{"formula": "ordered Hg₀.₂₅Cd₀.₇₅S₀.₂₅Se₀.₇₅", "sg": "R3m", "xc": "ML-DD-r2SCANH with spin-orbit coupling", "Eg^dir − Eg (DD-r2SCANH) [eV]": 0.000}